ML-r²SCAN+rVV10 gives K<sub>2</sub>NaBeTlGa<sub>2</sub>I<sub>8</sub> (0 0 1) in P2/m an ionisation energy of 5.6 eV.
ML-r²SCAN predicts that the ZrO<sub>2</sub>/crystalline Mo<sub>3</sub>Pb interface (remark: a learned potential made the glass; this method failed a lab check) has an effective workfunction Φ<sub>eff</sub> of 4.1 eV.